However they are worded, all statements below give machine-learned estimates of the named method's results, not calculations or measurements. Some random noise has been added.

In this work, the incremental binding energy (separate cluster and interstitial minus the combined complex, all neutral) for silicon containing one Pt atom in an interstitial position attached to the vacancy-dopant cluster ZnV at the ML-predicted HSE06 level is 4.5 eV.
The defect-pair binding energy that ML-predicted HSE06 assigns to Zr substituting for Si paired with Ba at a site normally held by Si at nearest-neighbour distance in silicon (remark: all defects neutral) is 3.0 eV.
ML-predicted HSE06 | interstitial Fe and substitutional Ga on the Ge site side by side in SiGe, ordered as zinc blende (the real alloy is random) | defect binding energy (pair and separate parts all uncharged, positive means bound) | 1.12 eV
Within the ML-predicted HSE06 approximation, the binding energy (energy released when two neutral defects form a neutral pair) for one Nb atom in an interstitial position as a nearest neighbour of interstitial F in SiGe, ordered as zinc blende (the real alloy is random) takes the value 1.33 eV.
Turning to the dopant-decorated vacancy CS3V in Ge, the ML-predicted HSE06 total binding energy (energy released on assembling the neutral cluster from isolated neutral defects) amounts to 7.12 eV.
The binding energy obtained with ML-predicted HSE06 for Hf at an interstitial site directly beside the Pd-on-Ge substitution in SiGe (F-43m) (remark: all defects neutral) is about 2.14 eV.
For reference, the ML-predicted HSE06 trapping energy (energy released when the neutral cluster binds one more neutral interstitial) for Si containing Pd at an interstitial site attached to the vacancy-centred C3V cluster is 3.2 eV.
We consider the Li-on-Si substitution and a vacancy left by a missing Si atom in adjacent positions in the SiGe (F-43m) lattice, for which the ML-predicted HSE06 defect-pair binding energy (all species neutral, positive for attraction) is 1.8 eV.
The ML-predicted HSE06 data give the pair stabilization energy (energy saved by combining two neutral defects into a neutral complex) for a defect pair in germanium with Au occupying one Ge site next to a substitutional Au atom as 0.2 eV.
The ML-predicted HSE06 prediction for the interstitial trapping energy of the vacancy-centred SbV cluster in Ge (Fd-3m) after capturing a single Fe interstitial (remark: all defects neutral) is about 3.5 eV.
In the case of Nb on the Ge sublattice directly beside a single Ru interstitial in SiGe, ordered as zinc blende (the real alloy is random), the pair binding energy (neutral charge states, negative if unbound) from ML-predicted HSE06 is about 1.74 eV.
